# Neural-network predictions for real and hypothetical materials (not first-principles results)

## amorphous Te-Hf-P-Al-O (cation ratio Te:Hf:P:Al = 41:34:21:4)
ML-r2SCAN+rVV10 results
remark: a learned potential made the glass
formation energy: -2.35 eV/atom

## BaGeSe2 in Pmc21, temp. 300 K
ML-r2SCAN results
isotopically pure lattice thermal conductivity: 1.71 W/(m K)

## BiLaO2S in P21/m, (011) face
ML-r2SCAN+rVV10 results
surface energy: 0.69 J/m²

## Th2NiPd in P21/m
ML-PBEsol results
phonon-limited resistivity at 300 K: 22.2 μΩ cm